Surrogate-model predictions

Hf0.5Zr0.5O2 in hafnia's polar orthorhombic form, with Hf and Zr in alternate (001) planes, titanium substituting for hafnium beside copper substituting for hafnium by ML-HSE06 -> binding energy with the Fermi level at mid-gap 0.32 eV
zinc-blende SiGe in F-43m, nearest-neighbour pair of a single F interstitial and the Sn_Si substitutional defect, an ordered alloy by estimated HSE06 -> binding energy of the pair in charge state +1 -0.01 eV
θ-Al2O3, Co interstitial next to an O interstitial by ML-predicted HSE06 -> binding energy (positive if they attract) (Co_i(0) + O_i(-2) → Co_i–O_i(-2)) 0.7 eV
4H-SiC, nearest-neighbor pair of magnesium in place of one carbon atom and boron in place of one carbon atom by ML-HSE06 -> energy released by the reaction B_C(-1) + Mg_C(+2) → B_C–Mg_C(+1) 1.46 eV
wurtzite GaN, one C atom in place of a host N atom immediately neighbouring the Nb-on-Ga substitution by ML-predicted HSE06 -> pair binding energy at total charge 0 0.81 eV
CuAu-I ordered InGaAs2 in P-4m2, single Ni atom replacing In and the Be-on-In substitution on neighbouring sites, an ordered alloy by surrogate HSE06 -> fixed-charge binding energy for Be_In(-1) + Ni_In(0) → Be_In–Ni_In(-1) -0.03 eV
wurtzite AlN, nearest-neighbor pair of zinc on the aluminum site and a carbon atom occupying a nitrogen site by ML-estimated HSE06 -> energy released by the reaction C_N(+3) + Zn_Al(0) → C_N–Zn_Al(+3) 3.17 eV
HfO2 in Pca21, nearest-neighbour configuration of a single Ta atom replacing Hf and the Si-on-O substitution by ML-predicted HSE06 -> reaction energy gain for Si_O(-2) + Ta_Hf(0) → Si_O–Ta_Hf(-2) 0.89 eV
wurtzite ZnO, nearest-neighbor pair of a vacant oxygen site and scandium replacing a zinc atom by ML-estimated HSE06 -> binding energy associated with Sc_Zn(+1) + v_O(+2) → Sc_Zn–v_O(+3) -1.25 eV
zinc-blende InP, Cd_In-Ti_In complex by ML-estimated HSE06 -> binding energy for Cd_In(-1) + Ti_In(+1) → Cd_In–Ti_In(0) 0.34 eV
alpha-quartz SiO2 in P3221, Li substituting for Si paired with P in place of one O atom by ML-estimated HSE06 -> pair binding energy for a Fermi level at mid-gap 5.02 eV
cubic diamond (C), As on C's site next to interstitial O by ML-estimated HSE06 -> binding energy of the neutral pair 0.69 eV
wurtzite BeO, interstitial Ni beside interstitial Cr by surrogate HSE06 -> association energy for Cr_i(+1) + Ni_i(0) → Cr_i–Ni_i(+1) 0.88 eV
rutile GeO2 in P42/mnm, Si_Ge-Mn_i pair by ML-predicted HSE06 -> binding energy (positive if they attract) (between neutral defects) 0.17 eV
zircon-type ZrSiO4, substitutional Fe on the Zr sublattice next to an extra, interstitial Na atom by surrogate HSE06 -> energy gain upon Fe_Zr(+1) + Na_i(+1) → Fe_Zr–Na_i(+2) -0.08 eV
zinc-blende GaAs, C on As's site next to Ga on As's site by surrogate HSE06 -> binding energy (positive if they attract) (C_As(-1) + Ga_As(+1) → C_As–Ga_As(0)) 0.48 eV
crystalline InGaZnO4, with Ga and Zn ordered in rows, complex of gallium in place of one indium atom and substitutional gallium on the zinc sublattice by ML-predicted HSE06 -> binding energy with pair and constituents neutral 0.08 eV
2H-WS2, nearest-neighbour pair of a single N atom replacing S and the Na-on-W substitution by surrogate HSE06 -> binding energy (positive if they attract) (N_S(-1) + Na_W(-2) → N_S–Na_W(-3)) -0.21 eV
zinc-blende BAs, Mg on B's site next to S on As's site by ML-estimated HSE06 -> binding energy with the Fermi level at the valence band's top 1.39 eV
monoclinic ZrO2 in P21/c, Ta_Zr-Be_i complex by estimated HSE06 -> binding energy for all-neutral constituents 0.3 eV
germanium, Si in place of one Ge atom paired with Zr at a Ge site by surrogate HSE06 -> binding energy (positive if they attract) (Si_Ge(0) + Zr_Ge(0) → Si_Ge–Zr_Ge(0)) 0.02 eV
diamond cubic Si in Fd-3m, Co interstitial immediately neighbouring F at an interstitial site by ML-predicted HSE06 -> pair binding energy for a Fermi level at mid-gap 0.48 eV
β-Ga2O3, Mo on Ga's site next to interstitial C by ML-estimated HSE06 -> binding energy (positive if they attract) (Mo_Ga(+1) + C_i(+2) → Mo_Ga–C_i(+3)) -0.81 eV
Si2N2O in Cmc21, Cl on N's site next to interstitial vanadium (V, which isn't a vacancy) by estimated HSE06 -> binding energy (positive if they attract) (Cl_N(+2) + vanadium_i(+2) → Cl_N–vanadium_i(+4)) -2.11 eV
bixbyite Y2O3, Zr_Y-Co_i complex by ML-HSE06 -> binding energy (positive if they attract) (Zr_Y(+1) + Co_i(+1) → Zr_Y–Co_i(+2)) -0.07 eV
2H-WSe2 in P63/mmc, 1NN complex of the Lu_W substitutional defect with one Mg atom in place of a host W atom by ML-predicted HSE06 -> complex binding energy, Lu_W(-1) + Mg_W(-1) → Lu_W–Mg_W(-2) 0.56 eV
HfSiO4 in I41/amd, Si on Hf's site next to Sr on Hf's site by ML-predicted HSE06 -> energy lowering upon pairing, Si_Hf(0) + Sr_Hf(-2) → Si_Hf–Sr_Hf(-2) 0.57 eV
hexagonal BN, substitutional P on the B sublattice beside C at a N site by ML-predicted HSE06 -> binding energy (positive if they attract) (between neutral defects) 3.04 eV
c-In2O3, V_In-Fe_i complex by estimated HSE06 -> binding energy evaluated at mid-gap 3.03 eV
rhombohedral LaAlO3, Li on the Al site next to Li in place of one Al atom by ML-predicted HSE06 -> binding energy for E_F pinned at the conduction band's bottom -0.69 eV
zinc-blende CdTe in F-43m, nearest-neighbour pair of one Hf atom in place of a host Cd atom and I occupying one Te site by surrogate HSE06 -> reaction energy gain for Hf_Cd(0) + I_Te(+1) → Hf_Cd–I_Te(+1) 0.34 eV
zinc-blende GaSb in F-43m, O at a Sb site paired with a Cr interstitial by estimated HSE06 -> neutral complex dissociation energy 1.06 eV